Estimates from a network trained on simulations for materials that may not exist.

Crystal	Space group	Case	Theory	Solution energy relative to the elemental solute [eV]
zinc	Fm-3m, no. 225	Mo as a dilute alloying solute	ML-r²SCAN	1.16